Calculated results with some random noise added

| formula | system | functional | remark | barrier to migration in the [0 0 1] direction [eV] |
|---|---|---|---|---|
| α-quartz germanium dioxide | Ta diffusing interstitially, q = +2, unpaired electrons: 1 | approximate r2SCAN meta-GGA | In r2SCAN a form with the displaced host atom further from the guest, or the host further rearranged, lies up to 0.3 eV below the lowest compact form | 0.58 |
| zircon-type ZrSiO$_{4}$ | Ta diffusing interstitially, q = +5 | approximate r2SCAN meta-GGA | - | 1.99 |